Approximate values from a learned model for real and hypothetical materials.

- CuZn(110)/V2C(111) stack: ML-r²SCAN+rVV10 (remark: this method failed a lab check) work of adhesion Wad (at most 2γ_metal) 3.02 J/m2
- Rh2Co2Ba(001) surface (I4/mmm): ML-r²SCAN isotropic part of the surface stress tensor (positive for tension) 1.01 N/m
- SnPdSm (P-62m): ML-r²SCAN spectral reflectance R(λ) at 650 nm 53.0 %
- BaGeB2S6 (P1): ML-r²SCAN thin-film piezo coefficient e31f (max.) 0.60 C/m2